Neural-network predictions for known or invented materials (not calculations):

Calculations on Sn₇Ge₁₅IrO₄₄(AsO₄) (P1) with ML-r²SCAN (remark: without LO-TO splitting) yield a top optical phonon of 961 cm⁻¹.

Calculations on AgCuP₂S₆ (C2/c) with ML-HSE06 yield a predicted band gap of 2.5 eV.

With ML-r2SCAN+U, we obtain for a neutral O vacancy defect in gadolinium ferrite (Pnma) (oxygen chemical potential at its upper limit) a defect formation energy of 5.0 eV.

With ML-r²SCAN, we obtain for Zr₄MoC₄N (P6₃/mmc) an energy of formation of -1.0 eV per atom.

With ML-r2SCAN+rVV10, we obtain for TaHfLaOx glass (Ta:Hf:La = 67:24:9) (remark: a learned potential made the glass) a density of 7.9 g/cm³.

Calculations on an O vacancy defect in SbO(AsO₄) (P2₁2₁2₁) with ML-r2SCAN with HSE06 band edges (remark: further charges may be stable) yield a transition level above valence band (0/-1) of 3.6 eV.

Calculations on MnPd₂B (Pnma) with ML-r²SCAN yield a plasma frequency of 3.3 eV.

Calculations on Sr₄ZnO₅ (P-3m1) with ML-r²SCAN yield a hole mass of 3.1 m_e.

Calculations on BaZrO3/KNbO3 on SrHf0.25Ti0.75O3(001) with an ML model of a dielectric-dependent hybrid with spin–orbit coupling (remark: this method failed a lab check) yield a hole barrier from the first layer into the second of -0.2 eV.

Calculations on a Cu (100) contact on Ba₃GeO (010) with ML-r2SCAN+rVV10 with HSE06 band edges (remark: this method failed a lab check) yield an electron barrier of 0.7 eV.

With ML-r2SCAN+rVV10, we obtain for the (110) surface of Lu₃GaC (Pm-3m) a work function of 2.5 eV.

With ML-r²SCAN, we obtain for a neutral Co vacancy in CaCo2Sn2 (I4/mmm) (Co-rich) a defect formation energy of 0.2 eV.

Calculations on BaCaMg (I-4m2) with ML-r²SCAN yield a predicted band gap of 0.0 eV.

Calculations on interstitial Zn in In4GeS4 (Pa-3) with an ML model of the study of a defect (r2SCAN, against HSE06's band edges) (remark: further charges may be stable) yield a defect's formation energy in mid-gap, under the growth that favours it of 0.3 eV.

Calculations on CaAcO₂I (Pna2₁) with ML-HSE06 yield a predicted band gap of 4.7 eV.

Calculations on SiAs2H8C8O9 (C2/m) with ML-r²SCAN yield a static permittivity of 4.4.